Machine-learning estimates, not calculations

Q: What does ML-estimated r²SCAN+rVV10 give for a V2C(110) [Pbcn]/Cu6Sn5(100) [C2/c] junction?
A: The work of separation is 3.62 J/m².

Q: What does ML-estimated r²SCAN+rVV10 give for Fm-3m Au(111) on Pnma ScAlO3(001) (remark: this method failed a lab check: work of separation)?
A: The work of separation is 0.86 J/m².